Surrogate-model predictions

Crystal, Space group, Case, Theory, Result
GaAs, -, S_As-P_Ga associate, ML-estimated HSE, E_bind (energy released on pairing) for EF at the CBM 0.84 eV
Sc2O3, Ia-3, "As migration by the interstitial mechanism, bixbyite, charge -1", ML-estimated HSE, migration barrier 1.42 eV
GaP, F-43m, "Pt migration by the interstitial mechanism, zinc-blende, charge 0", estimated r²SCAN, migration barrier 0.71 eV
3C-SiC, F-43m, Cr_i-Pt_Si associate, ML-HSE, E_bind (energy released on pairing) for (Pt_Si-Cr_i)^{•} formed from Pt_Si^{×} + Cr_i^{•} 2.16 eV